Estimates, from a fitted model

For each compound: ML-estimated band gap [electron volts]; ML-estimated Debye temperature [K]; ML-estimated rigidity modulus [GPa]; ML-estimated energy of formation [eV/atom]
Zn2SnPbS6 2.0 230 19.4 -0.65
Ca1.84Se0.16Si 0.9 360 29.2 -0.71
ZnSb2Mo0.9P0.1O7 3.2 270 22.6 -1.74
TbSnAsSe 0.33 230 30.0 -1.16
LiSiSb6 0.48 200 19.3 -0.14
ZnIn4Se7 1.8 200 17.6 -0.67
Sr3Si2O5F4 7.4 420 39.2 -3.69
Na6P4Zn0.3Pb2.7S16 2.6 220 12.8 -0.79
Ta4SiS8 0.62 310 54 -1.14
KNa3TiTe4 1.7 130 5.4 -0.99
Re3H7S7 2.4 200 11.1 -0.26
Ti0.1Ge0.9O 2.3 360 31.4 -1.54
AgNa(PSe4)2 2.0 170 9.5 -0.27
In0.72Fe0.28TaO4 3.2 450 80 -2.59
Ba3ErS4Br (Pnma) 3.4 230 24.8 -2.44
Ho2CaS4 2.9 290 32.9 -2.37
Ba6Ce3I19 2.7 130 8.9 -1.92
Pb0.85Ba0.15Te0.55Se0.35S0.1 (No. 225) 0.53 170 22.0 -0.64
NaYb0.4V3.6Se10 0.31 200 16.1 -0.81
Sc1.8In0.2S3 2.0 380 35.8 -2.02
KMg0.04Mn0.96P 1.0 300 21.6 -0.64
CaAl2S3.68N0.32 4.1 370 26.8 -1.65
Sr0.85Ba0.15F2 10.5 360 32.9 -4.22
La5Mg6O4S7 2.6 360 49.5 -2.46